Approximate values from a learned model for known or invented materials:

We ran ML-DFT-r2SCAN on a dilute solid solution of tungsten in Ru (P6₃/mmc) and found that its solution energy E_sol (elemental solute reference) is -0.19 eV. When Ru₆ZnGa₅ (Immm) is calculated with ML-DFT-r2SCAN, the rigidity modulus is 100 GPa.